Surrogate-model predictions

When I41md NbP(103) on Immm LiC(101) is calculated with ML-predicted r2SCAN+rVV10 (remark: this method failed a lab check: work of separation), the interfacial work of separation is 0.8 J m⁻².

When CuAu3(110) on a hexagonal La(0001) substrate is calculated with ML-predicted r2SCAN+rVV10, the interfacial work of separation is 3.4 J m⁻².

When Fm-3m Pd(100) on P63/mmc AuSn(0001) is calculated with ML-predicted r2SCAN+rVV10, the interfacial work of separation is 3.1 J m⁻².

We ran ML-predicted r2SCAN+rVV10 on TaP(001) on a PaAs(100) substrate and found that its interfacial work of separation is 3.7 J m⁻².